Estimated by a model fitted to DFT

According to estimated r2SCAN+rVV10, hexagonal Pd2Ge(11-21)/tetragonal IrO2(100) has a work of separation of 2 J/m².